Estimates from a network trained on simulations for real and hypothetical materials (not first-principles results).

Formula, Symmetry, Case, Functional, Remark, Result
AgHg2AlS4, "I-42m, no. 121", N_S center, ML-r2SCAN with HSE06 band edges, further charges may be stable, charge-state transition level (-/0) referenced to the VBM 0.58 eV
Ca8In8Ga2CuIr4, "Imm2, no. 44", -, ML-DFT-HSE06, -, predicted energy gap 0.00 eV
Sn3O5Te, "P-62m, no. 189", -, ML-r2SCAN+rVV10, -, bulk modulus K 75 GPa
(10-10) zirconyl carbonate surface, "P-62c, no. 190", -, ML-r2SCAN+rVV10, -, ionisation energy 7.65 eV
Mg2SeI2, "P-3c1, no. 165", -, ML-r2SCAN+rVV10, -, predicted energy gap 3.03 eV
non-crystalline Ga2O3/GeO2-doped SnO2 (12.4 mol% Ga2O3 and 9 mol% GeO2), -, -, ML-r2SCAN+rVV10, a learned potential made the glass, volumetric mass density 6.21 g/cm3
Sr3Sc2Al4Sn8Rh4, "Cmcm, no. 63", -, ML-DFT-r2SCAN, -, Drude plasma energy ħΩ_p 2.71 eV
Hf2RhGe3, "R-3m, no. 166", -, ML-DFT-PBEsol, -, modulus of rigidity (G) 61 GPa
calcium metaantimonate, "C2/m, no. 12", -, ML-r2SCAN+rVV10, -, hole effective mass mh* 3.7 m_e
copper cobalt tin sulfide, "I-42m, no. 121", -, ML-r2SCAN+rVV10, -, "Tr(κL)/3 of the isotopically pure material at 300 K (BTE, r2SCAN functional) 11.2 W m⁻¹ K⁻¹"
zinc sulphide, "P3m1, no. 156", Li_Zn center, ML-DD-RSH-CAM, further charges may be stable, charge-state transition level (-/0) referenced to the VBM 0.56 eV
(112) Sc3PtO4 surface, "Immm, no. 71", -, ML-DFT-r2SCAN, -, work function 3.59 eV
Ra2TiO4, "I4/mmm, no. 139", "K_Ra center, in the growth that favours it most", ML-r2SCAN with HSE06 band edges, further charges may be stable, defect formation energy at mid-gap -0.03 eV
In0.0625Ga0.9375As/In0.625Al0.375P on GaAs(110), -, -, ML-HSE06 + spin-orbit coupling, this method failed a lab check, band offset CBM(In0.625Al0.375P) − CBM(In0.0625Ga0.9375As) 0.25 eV
LaNi9Si3, "C2/m, no. 12", -, ML-DFT-r2SCAN, -, predicted energy gap 0.00 eV
TlGdMo2O8, C2/c, -, ML-r2SCAN+rVV10, -, bulk modulus K 90 GPa